Estimates, from a fitted model

# ML-estimated energy gap [eV]; ML-estimated formation enthalpy [eV/at.]
EuAg$_{2}$SnS$_{4}$, 1.87 -0.9
Cs$_{6}$CuPb$_{3}$CO$_{11}$, 1.62 -1.5
Cr3VS3.6Se0.4, 0.79 -0.9
CuIn2SbS2, 0.90 -0.42
CuIn0.63Hf0.37Te2, 0.91 -0.45
Br$_{3}$O$_{0.99}$Se$_{0.01}$V, 1.67 -1.2
Na3Te1.5VS0.5O2, 1.70 -1.6
V$_{2}$NiS$_{5}$, 0.11 -0.9
YGaCu2Te5 (Cmc21), 0.57 -0.65
monoclinic NiC$_{2}$(ON)$_{2}$ (C2/m, #12), 3.47 -0.49
Cs2Tl3PdSCl11, 2.03 -1.2
CrTiAg$_{3}$In$_{2}$S$_{8}$, 1.10 -0.72
TiNiW$_{0.0266}$Mo$_{0.0014}$O$_{3}$, 2.50 -2.5
Cd$_{3}$Cl$_{2}$O$_{2}$, 3.27 -1.4
FeBi(SO$_{3}$)$_{3}$, 2.61 -1.4
Ga$_{3}$Cl$_{8}$, 5.63 -1.4
ErInO$_{3}$, 3.72 -2.9
PbTe$_{0.8}$O$_{0.2}$, 0.41 -0.47
KGaTe$_{2}$, 1.65 -0.8
H$_{2}$PbCBrO, 2.85 -0.61
PrTa$_{4}$ClO$_{11}$, 3.82 -3.2
Ca$_{3}$Sb$_{0.95}$As$_{0.05}$N, 1.25 -1.2
hexagonal Rb$_{2}$ReH$_{9}$ (P$\bar{6}$2m, #189), 5.52 -0.24
BAs$_{0.1}$Sb$_{0.9}$, 1.42 0.11
Sm$_{3}$Tl$_{3}$IrSe$_{2}$S$_{6}$, 1.16 -1.3
CsK$_{2}$As, 0.90 -0.48
Rb$_{0.95}$Tl$_{0.05}$Fe$_{2}$O$_{3}$, 1.76 -1.7
Ba$_{2}$Ta$_{2}$O$_{7}$, 4.04 -3.3
SrFe$_{6}$Ni$_{3}$As$_{2}$O$_{16}$, 2.11 -1.7
Cu$_{4}$Sb$_{2}$I$_{3}$, 1.51 -0.21
Sr$_{4.25}$Ba$_{0.75}$Ti$_{4}$O$_{13}$, 3.34 -3.4
Yb$_{4}$Se$_{3}$O$_{4}$, 1.60 -2.8